film of TbMg (100) on InSb (111)A by ML-r2SCAN+rVV10 → shortest interfacial contact distance 2.98 Å
film of hexagonal CdSe (0001)A on AlInN2 (100) [wurtzite (11-20)] by ML-r2SCAN+rVV10 → shortest interfacial contact distance 2.21 Å
film of Sb (0001) on cubic C (110) by ML-r2SCAN+rVV10 → shortest interfacial contact distance 2.21 Å
Fm-3m Mg2Si(110) on I4mm BaSrTi2O6(100) [perovskite (110)] by ML-r2SCAN+rVV10 → shortest interfacial contact distance 1.96 Å
film of CuAl2 (110) on InP (110) by ML-r2SCAN+rVV10 → shortest interfacial contact distance 2.35 Å
R-3m Pt3Te4(0001) on Pmc21 AlGaN2(010) [wurtzite (10-10)] by ML-r2SCAN+rVV10 → shortest interfacial contact distance 2.75 Å
film of ThN (100) on Fe2O3 (0001) by ML-r2SCAN+rVV10 → shortest interfacial contact distance 2.21 Å
film of FeAl3Si2 (001) on tetragonal BaTiO3 (100) by ML-r2SCAN+rVV10 → shortest interfacial contact distance 1.79 Å
film of PbSe (110) on Cu3VSe4 (100) by ML-r2SCAN+rVV10 → shortest interfacial contact distance 2.37 Å
film of ThSe (100) on CaB2O4 (001) by ML-r2SCAN+rVV10 → shortest interfacial contact distance 2.41 Å
film of hexagonal C (0001) on AgCoO2 (0001) by ML-r2SCAN+rVV10 → shortest interfacial contact distance 2.40 Å
film of Cu2O (110) on hexagonal ZnS (10-10) by ML-r2SCAN+rVV10 → shortest interfacial contact distance 1.99 Å
film of HfS2 (0001) on YScO3 (001) by ML-r2SCAN+rVV10 → shortest interfacial contact distance 2.86 Å
Fm-3m Co2MnSi(111) on P2/c ScTaO4(010) by ML-r2SCAN+rVV10 → shortest interfacial contact distance 1.89 Å
film of Cu (100) on K2UO4 (001) by ML-r2SCAN+rVV10 → shortest interfacial contact distance 2.38 Å
film of V2AlC (0001) on Nb3B2 (100) by ML-r2SCAN+rVV10 → shortest interfacial contact distance 2.16 Å